Estimated by a model fitted to DFT

* monoclinic Ga2O3, complex of B substituting for Ga and Te on the O site: estimated HSE06 (remark: shallow levels aren't counted) ε(+4/+2) − E_V 1.04 eV
* wurtzite ZnO (P63mc), Cl_i defect immediately neighbouring Te occupying one O site: ML-predicted HSE06 binding energy (positive if they attract) (Te_O(0) + Cl_i(+1) → Te_O–Cl_i(+1)) 0.19 eV
* wurtzite AlN, complex of an iron atom occupying an aluminum site and zirconium replacing an aluminum atom: ML-estimated HSE06 complex binding energy for total charge +1 0.09 eV
* 3C-SiC (F-43m), complex of a Cl atom occupying a C site and substitutional Cu on the C sublattice: ML-estimated HSE06 neutral-state association energy 4.14 eV